These calculated values have been blurred a little, so none is exact.

Approximate DFT-r2SCAN interface segregation energy E_seg with respect to bulk Si for an interfacial Te_Ge or Te_Si defect in the Si0.5Ge0.5/Si(001) heterostructure (1.69×10¹⁴ cm⁻²) (remark: the alloy is an ordered stand-in): about 0.0 eV.
The approximate DFT-r2SCAN value of the interface segregation energy E_seg with respect to bulk Ge for the GaAs/Ge(001) interface containing H interstitials (1.55×10¹⁴ cm⁻²) (remark: another sort of site lies lower) is about -0.07 eV.
The table lists the approximate DFT-HSE06 interface segregation energy with respect to a bulk-like site in Si0.25Ge0.75 for substitutional Sb on Ge or Si sites at the Ge/Si0.25Ge0.75(001) interface (1.59×10¹⁴ cm⁻²) (remark: the alloy is an ordered stand-in) as 0.04 eV.
The entry for Bi in place of Ge or Si at the interface of Si0.5Ge0.5 on Si(111) (1.95×10¹⁴ per cm²) (remark: the alloy is an ordered stand-in) records the approximate DFT-r2SCAN interface segregation energy with respect to a bulk-like site in Si0.5Ge0.5 as about -0.09 eV.
For the interface segregation energy E_seg with respect to bulk Si for Sn in place of Si at the interface of GaP on Si(001) (0.84×10¹⁴ per cm²), the approximate DFT-r2SCAN value is -0.11 eV.
Checked the approximate DFT-r2SCAN interface segregation energy E_seg with respect to bulk Ge for substitutional Se on Ge or Si sites at the Ge/Si0.25Ge0.75(001) interface (0.79×10¹⁴ cm⁻²) (remark: the alloy is an ordered stand-in) and got -0.06 eV.
The approximate DFT-r2SCAN interface segregation energy E_seg with respect to bulk Ge for Al substituting for Ge or Si at the Ge/Si(110) heterointerface (0.8×10¹⁴ cm⁻²) is 0.04 eV.
The short answer is that the approximate DFT-r2SCAN interface segregation energy with respect to a bulk-like site in Si0.25Ge0.75 for substitutional Bi on Ge or Si sites at the Ge/Si0.25Ge0.75(001) interface (0.79×10¹⁴ cm⁻²) (remark: the alloy is an ordered stand-in) is about 0.00 eV.
[approximate DFT-r2SCAN] The interface segregation energy with respect to a bulk-like site in InP for selenium substituted for arsenic or phosphorus at the interface between In0.5Ga0.5As and the InP(001) substrate (1.43×10¹⁴ cm⁻²) is 0.0 eV.
Method: approximate DFT-r2SCAN; property: interface segregation energy with respect to a bulk-like site in AlN; structure: scandium substituted for aluminum or gallium at the interface between AlN and the GaN(0001) substrate (2.85×10¹⁴ cm⁻²); value: about 0.0 eV.
